# Properties predicted by machine learning for known or invented materials (not calculations)

According to ML-r2SCAN meta-GGA, TiIrGa2 intermetallic (space group Pmmn) has a 450 nm reflectance of 49 %. According to ML-r2SCAN meta-GGA, neutral V_Si in zirconium manganese silicide ZrMnSi (space group P4/nmm) (silicon chemical potential at its upper limit) has a ΔM_net of 0.7 Bohr magnetons. At the ML-r²SCAN+rVV10 level, the cesium silver palladium telluride Cs2Ag2PdTe3 (space group P21/m) shows a theoretical density of 6.2 g/cm³. According to ML-HSE06 hybrid DFT, O_As in potassium lithium indium arsenide K2LiInAs2 (space group Cmce) (remark: further charges may be stable) has a (+1/0) defect level below the bottom of the conduction band of 0.3 eV. According to ML-r2SCAN meta-GGA, LaAlGa22Co9 intermetallic (space group P3m1) has a minimum plasma frequency of 1.8 eV. At the ML-r²SCAN+rVV10 level, the niobium hafnium oxide NbHf2O6 (space group P42/mnm) shows a net magnetic moment μ of 0.00 Bohr magnetons per atom. At the ML-r²SCAN+rVV10 and r²SCAN level, the silver zinc indium telluride AgZnInTe3 (space group Cm) shows a piezoelectric stress coefficient e_33 maximized over crystal orientation of 0.1 C/m². At the ML-HSE06 hybrid DFT level, K2PaAt2Cl4 (space group I4/mmm) shows a predicted lowest direct bandgap of 3.2 eV. At the ML-r2SCAN meta-GGA level, ordered Sr2ZnW0.5Mo0.5O6 (space group P4/m) (T = 300 K) shows a ρc_v of 2.7 MJ/(m³ K). According to ML-r²SCAN+rVV10, Ba3Te2Se (space group P-3m1) (T = 300 K) has a heat-capacity-weighted anharmonic linewidth (% of frequency) of 1.0. At the ML-r2SCAN meta-GGA level, the titanium niobium nitride Ti15NbN8 (space group Imm2) shows an A_U of 0.7. At the ML-r2SCAN meta-GGA level, LiNiPt intermetallic (space group F-43m) shows a net magnetic moment μ of 0.15 Bohr magnetons per atom.